Estimates for ideal, clean interfaces

Compound; Functional; Remark; Ideal work of separation [J m-2]
Pmc21 InGaN2(100) [wurtzite (11-20)] on Pnnm In4Se3(100); ML-predicted r2SCAN+rVV10; -; 1.53
tetragonal MoSi2(001)/hexagonal Pd2Si(10-10) interface; ML-predicted r2SCAN+rVV10; -; 3.41
rutile RuO2(110)/hexagonal Zr(10-10) interface; ML-predicted r2SCAN+rVV10; -; 6.24
Fm-3m Pt(100) on Im-3m K(110); ML-predicted r2SCAN+rVV10; -; 1.75
monoclinic SrNb2O6(010)/cubic PbSe(110) interface; ML-predicted r2SCAN+rVV10; -; 0.55
orthorhombic ScAlN2(010) [wurtzite (10-10)]/anti-Ruddlesden-Popper Ca4P2O(001) interface; ML-predicted r2SCAN+rVV10; -; 1.22
tetragonal MnIr(110)/cubic KTaO3(110) interface; ML-predicted r2SCAN+rVV10; this method failed a lab check: work of separation; 1.48
tetragonal CoSn2(110)/cubic PdCu3(111) interface; ML-predicted r2SCAN+rVV10; -; 2.42
1T-PtTe2(0001)/tetragonal SrWO4(101) interface; ML-predicted r2SCAN+rVV10; this method failed a lab check: work of separation; 0.33
cubic FeNi3(110)/orthorhombic Ca2Sn(100) interface; ML-predicted r2SCAN+rVV10; this method failed a lab check: work of separation; 1.97
Im-3m Na(110) on C2/c LiTa3O8(110); ML-predicted r2SCAN+rVV10; this method failed a lab check: work of separation; 1.19
cubic MgPd(111)/cubic Ge(111) interface; ML-predicted r2SCAN+rVV10; this method failed a lab check: work of separation; 2.25
Sr(001)/YF3(111) stack; ML-predicted r2SCAN+rVV10; this method failed a lab check: a work of adhesion's change between two substrates; 0.76
orthorhombic Co2Si(001)/β-PbF2(111) interface; ML-predicted r2SCAN+rVV10; this method failed a lab check: work of separation; 0.85
bcc K(110)/WC-type MoP(0001) interface; ML-predicted r2SCAN+rVV10; -; 1.59
P-3m1 Sc2C(0001) on Pca21 CoAsS(010); ML-predicted r2SCAN+rVV10; this method failed a lab check: work of separation; 3.22
Sr(111)/AlN(10−10) stack; ML-predicted r2SCAN+rVV10; this method failed its lab check; 1.56
Pnma Nb2C(201) on Fm-3m Pd(100); ML-predicted r2SCAN+rVV10; -; 4.5
orthorhombic Ge2ON2(110)/ferroelectric orthorhombic HfO2(110) interface; ML-predicted r2SCAN+rVV10; -; 2.22
cubic CoSi2(111)/CrB-type NiB(111) interface; ML-predicted r2SCAN+rVV10; -; 2.88
Cmcm YSi(010) on Cmcm BaPdS2(010); ML-predicted r2SCAN+rVV10; this method failed a lab check: work of separation; 1.35
orthorhombic V6Si5(010)/trigonal GaAsO4(01-12) interface; ML-predicted r2SCAN+rVV10; this method failed a lab check: work of separation; 2.39
orthorhombic PtGe(011)/fluorite-type PrH2(111) interface; ML-predicted r2SCAN+rVV10; -; 1.91
tetragonal LaOF(100)/rhombohedral Sr2NI(0001) interface; ML-predicted r2SCAN+rVV10; -; 0.21